# Learned estimates of DFT results

According to ML-r2SCAN, YAgW2O8 (C2/m) has a C13 of 85 GPa. According to ML-r2SCAN+rVV10 shifted to the HSE06 gap, SrAl2O4 (R-3m) has a refractive index at a wavelength of 589 nm of 1.64. According to ML-r2SCAN, Zr3Ga4SiSn3 (R3m, #160) has an rms electron group velocity at EF of 6.27 ×10⁵ m/s. According to ML-r2SCAN, Zn4Cu2Si2Pd15Rh (R-3m, #166) has a product of resistivity and electron mean free path along the most favourable axis of 15.4 ×10⁻¹⁶ Ω m². According to ML-r2SCAN shifted to the HSE06 gap, GeC (P3m1) has an optical birefringence (λ → ∞) of 0.055. At the ML-r2SCAN level, MoO(SeO4) (P-1, #2) (at 300 K) shows a phonon frequency below which 50% of the heat is carried of 53.7 cm⁻¹. At the ML-r2SCAN level, Hf2C (P42/mnm, #136) shows an interband ε2 at 1.5 eV of 13.8. According to ML-r2SCAN+rVV10, the RbI(100)/Ta3N5(110) interface has a minimum distance across the interface d_min of 2.95 Å. According to ML-r2SCAN, MgGd2Se2H4 (I4/mmm, #139) has an energy separation to the next valence band of the same spin of 0.483 eV. According to ML-r2SCAN+rVV10, Si4As8H17S7 (P-3m1, #164) has a valence-band density-of-states effective mass of 3.37 m_e. At the ML-r2SCAN+rVV10 level, Sc-terminated aluminium diboride-type ScB2(11−21) covered by Pd(001) (remark: this method failed a lab check) shows a work of adhesion (lesser of the work of separation and twice the metal surface energy) of 3.94 J/m^2. According to ML-r2SCAN, Sc2AlGe3 (Amm2) has an rms electron group velocity at EF of 6.43 ×10⁵ m/s. According to ML-r2SCAN, CuCoGe (P4/nmm, #129) has a reflectance at the local minimum of the reflection spectrum of 43.2 %. At the ML-r2SCAN level, WMo8 (C2/m, #12) shows a Young's modulus E of 338 GPa. At the ML-HSE06 level, LaAl3C3 (P63/mmc, #194) shows an optical refractive index of 3.23. According to ML-r2SCAN, PtIrGa4 (P6/mmm, #191) has an imaginary part of the dielectric function at 633 nm of 12.4. At the ML-r2SCAN+rVV10 level, Rb2CuCl4 (Pnma) shows a high-frequency edge of the phonon DOS of 340 cm⁻¹. At the ML-r2SCAN+rVV10 level, Hf2Bi10TeAs5 (Fddd, #70) shows a universal elastic anisotropy (AU) of 1.90. According to ML-r2SCAN, Dy2CuGe6 (Cmcm, #63) has an interband ε2 at 1.5 eV of 33.6. At the ML-r2SCAN level, Rh4CuGa3 (P4/mmm, #123) shows an interband ε2 at 5 eV of 5.36. According to ML-r2SCAN, ZrNbCu4Ni2 (P4/mmm, #123) has a mean sound velocity vm of 2.78 km s⁻¹. At the ML-r2SCAN level, Zr2Ag4Ga3Ge (P-4m2, #115) shows a ρλ product along the least favorable axis of 25.5 ×10⁻¹⁶ Ω m². At the ML-r2SCAN level, Ca5(AsO4)3Cl (P63, #173) shows a C13 of 50 GPa. At the ML-r2SCAN with HSE06 band edges level, the ZrPt3/AlSb(110) interface (remark: this method failed a lab check) shows a hole injection barrier of 0.59 eV.